Compound & Space group & Method & Surface energy [J/m²] \\
\hline
Sc$_{4}$SnBi$_{2}$(001) & I-42d, no. 122 & ML-PBEsol & 0.95 \\